PbNi3Hg4Zn8Se16 (P-4m2) by ML-HSEsol => predicted band gap 0.8 eV